Values estimated by a neural network for real and hypothetical materials

1. P6₃/mmc V₂AlC(0001) on top of R-3 In₆WO₁₂(11-20): ML-r2SCAN+rVV10 (remark: this method failed a lab check) work of separation 3.0 J m-2
2. Fm-3m Ag(111) on top of P-4m2 Ga₂AsP(100) [zincblende (110)]: ML-r2SCAN+rVV10 (remark: this method failed a lab check) work of separation 1.2 J m-2
3. Cmcm TiSi₂(010) on top of P6₃/mmc MoSe₂(0001): ML-r2SCAN+rVV10 (remark: this method failed a lab check) work of separation 1.0 J m-2
4. Fm-3m BaF₂(110) on top of Pbca HfO₂(001), lattice match 2: ML-r2SCAN+rVV10 (remark: this method failed a lab check) work of separation 0.9 J m-2
5. I4/mcm CoSn₂(101) on top of Pnma TiSi(210): ML-r2SCAN+rVV10 (remark: this method failed a lab check) work of separation 1.8 J m-2
6. P6₃mc ZnS(10-10) [4H polytype] on top of I4/mmm Ca₄As₂O(001): ML-r2SCAN+rVV10 (remark: this method failed a lab check) work of separation 0.9 J m-2
7. R-3 MgPdF₆(01-12) on top of P3₂21 SiO₂(10-10): ML-r2SCAN+rVV10 (remark: this method failed a lab check) work of separation 2.3 J m-2
8. P6₃/mmc GaS(0001) on top of C2/c Y₂SiO₅(10-1): ML-r2SCAN+rVV10 (remark: this method failed a lab check) work of separation 0.3 J m-2
9. Fm-3m TaC(100) on top of P6₃mc ZnS(0001)A [4H polytype]: ML-r2SCAN+rVV10 (remark: this method failed a lab check) work of separation 1.1 J m-2
10. Fm-3m Cs2SnCl6(111) on P-3m1 Ge2Sb2Te5(0001): ML-r2SCAN+rVV10 (remark: this method failed a lab check) work of separation 0.2 J m-2
11. Pnma GdScO₃(001) on top of Fm-3m Mg₂Si(111): ML-r2SCAN+rVV10 (remark: this method failed a lab check) work of separation 1.2 J m-2
12. Pm-3m ScAl₃(100) on top of P6₃/mmc Al₅C₃N(0001): ML-r2SCAN+rVV10 (remark: this method failed a lab check) work of separation 1.2 J m-2
13. Pnma NdScO₃(100) on top of I-42d AgInS₂(110): ML-r2SCAN+rVV10 (remark: this method failed a lab check) work of separation 1.1 J m-2
14. I41/amd Sn(100) on P63/mmc Fe2AlTb(0001), fit 2: ML-r2SCAN+rVV10 (remark: this method failed a lab check) work of separation 2.6 J m-2
15. Fm-3m Mg2Ge(110) on P63/mmc LiO(10-12), fit 3: ML-r2SCAN+rVV10 (remark: this method failed a lab check) work of separation 3.6 J m-2
16. P6₃/mmc MnAs(10-10) on top of I-42d AgAlS₂(110): ML-r2SCAN+rVV10 (remark: this method failed a lab check) work of separation 0.8 J m-2
17. Pnma Ni₃B(001) on top of I4₁/amd TbVO₄(100): ML-r2SCAN+rVV10 (remark: this method failed a lab check) work of separation 1.3 J m-2
18. Pm-3m ErMg(100) on top of P6₃/mmc V₂AlC(10-10): ML-r2SCAN+rVV10 (remark: this method failed a lab check) work of separation 2.3 J m-2
19. P-4m2 HgCdTe2(100) [zincblende (110)] on R-3c LaAlO3(01-12): ML-r2SCAN+rVV10 (remark: this method failed a lab check) work of separation 0.9 J m-2
20. Ibam Ba2ZnSb2(110) on Pm-3m ScPt3(110): ML-r2SCAN+rVV10 (remark: this method failed a lab check) work of separation 2.2 J m-2
21. Fm-3m Fe3Si(100) on R-3m Sb2Te2Se(0001): ML-r2SCAN+rVV10 (remark: this method failed a lab check) work of separation 1.8 J m-2
22. P6₃mc GaN(11-20) on top of P6₃/mmc BN(0001): ML-r2SCAN+rVV10 (remark: this method failed a lab check) work of separation 0.4 J m-2
23. Cmcm Pd3Te2(010) on Pm-3m CoGa(110): ML-r2SCAN+rVV10 (remark: this method failed a lab check) work of separation 2.2 J m-2
24. Pnma BaI2(100) on Cmcm MgTi2O5(001): ML-r2SCAN+rVV10 (remark: this method failed a lab check) work of separation 0.4 J m-2